Estimates, from a fitted model

Columns: ML-estimated band gap [eV]; ML-estimated Debye θ [K]; ML-estimated elastic modulus [GPa]
AuGa5Se8 = 1.8 220 58
Zr0.4Ti0.6W2O8 (P213) = 3.7 340 90
Si2Ba3O7 = 6.2 350 90
TeS = 1.4 170 33
CaMn(CO3)2 = 5.2 510 100
Ni0.14N1.86O = 3.3 250 22
TaO2F0.9Ge0.1 = 3.9 340 150
Li0.9Tl0.1DySe2 = 2.3 230 66
Cu1.6Mn0.4O = 2.0 260 59
InLa2Se4Cl = 1.8 230 66
GaSb0.58As0.42 = 0.73 300 90
Ca4Te7 = 1.3 210 51
cubic YBa2PO6 (#225) = 5.8 500 210
Cd0.6Mg0.4Se (F-43m) = 2.6 200 42
Al2Si0.935O2.74F3.26H0.408 = 9.0 700 190
K4Ge0.85Si0.15Se4 = 2.4 170 20
InLi3Ba3P4 = 1.5 290 68
W3SmRbO11 = 3.6 310 100
Cs2AgBiBr0.84F5.16 = 3.2 180 35
Na3Sc2Cl9 = 5.0 240 26
K2BaV4O12 = 2.8 310 48
YHS = 2.7 450 150
BiOBr0.85Cl0.15 = 2.7 170 58
Ga4.8H2IC1.2Cl3 = 3.3 200 28
rhombohedral ScNd3O6 (#148) = 5.0 410 160
CsTb4.5Gd4.5Cd4S18 = 2.5 240 66
Mg2CuO2Cl2 = 2.4 370 80
Rb2CdSe2S6 = 2.3 180 25
BiFe0.99Ni0.01O3 = 2.3 310 110
CsSn0.9Ge0.1Br3 = 1.8 140 22
BaSc2Se4 = 1.7 260 78
KRbSi2O5 = 6.7 390 64